| Compound | Symmetry | Functional | n_∞ |
|---|---|---|---|
| C9H18PdSe | P21 | ML-r2SCAN+rVV10 shifted to the HSE06 gap | 1.85 |
| Hg3TcO6 | C2/m | ML-r2SCAN shifted to the HSE06 gap | 2.49 |
| Cl4HgK | P21/c | ML-r2SCAN+rVV10 shifted to the HSE06 gap | 1.92 |
| CuSe2Si | Cc | ML-r2SCAN shifted to the HSE06 gap | 2.83 |
| AlBiO3 | Pna21 | ML-r2SCAN shifted to the HSE06 gap | 2.20 |
| KPSeS2 | Immm | ML-r2SCAN+rVV10 shifted to the HSE06 gap | 2.24 |
| SbAuO2 | Pba2 | ML-r2SCAN shifted to the HSE06 gap+SOC | 2.39 |
| copper sulfate | C2/m | ML-r2SCAN+rVV10 shifted to the HSE06 gap | 1.73 |